# Properties predicted by machine learning for known or invented materials (not first-principles results)

crystal  symmetry  functional  result
Hg2 I4 In1 Rb1  P1  ML-r2SCAN + SOC  spin-splitting energy ΔE (VB) 23.38 meV
As2 Ca3 O15 P1 Ta2 V1  P-1  ML-r²SCAN  electron DOS effective mass 7.3 m_0
HfSnSe  P4/nmm  ML-r2SCAN+rVV10  Debye characteristic temperature 281 K
Cs2TlInF6  Fm-3m  ML-r2SCAN+rVV10  crystal density 5.66 g/cm3